Surrogate-model predictions

compound  case  method  result
polar orthorhombic HfO2  O-site Si with an adjacent O vacancy in the 0 charge state  ML-predicted r2SCAN  long-range migration barrier 2.19 eV
4H-SiC  I_C bound to a nearest-neighbour C vacancy carrying total charge -1  ML-estimated HSE06  migration barrier 4.39 eV